Estimated by a model fitted to DFT

We ran estimated r²SCAN+rVV10 on Pnma dicalcium germanide (001) covered by Fm-3m rhodium(111) (remark: this method failed a lab check: work of separation) and found that its work of separation is 2.7 J/m².